Estimated by a model fitted to DFT

The complex formed by an interstitial hydrogen atom and an interstitial vanadium atom in beta-gallium oxide (#12) was studied in ML-estimated DFT-HSE06 (remark: shallow levels aren't counted), where its (3+/4+) transition level above the valence band equals 1.64 eV.

The nearest-neighbour pair of the Fe_Hf substitutional defect and Ga substituting for Hf in Hf0.5Zr0.5O2 in hafnia's polar orthorhombic form, with Hf and Zr in alternate (001) planes was studied in ML-estimated HSE06 (remark: shallow levels aren't counted), where its location of ε(+2/+1) above the valence band edge equals 0.4 eV.

Mn on Zn's site next to interstitial F in InGaZnO4 (P2/m) (an ordered alloy) was studied in ML-predicted HSE06 (remark: shallow levels aren't counted), where its transition level above valence band (0/-1) equals 1.83 eV.

A nearest-neighbor pair of Sn in place of one Ga atom and substitutional Ag on the Ga sublattice in wurtzite GaN was studied in surrogate HSE06 (remark: shallow levels aren't counted), where its energy of the +1/0 transition above the valence band top equals 0.5 eV.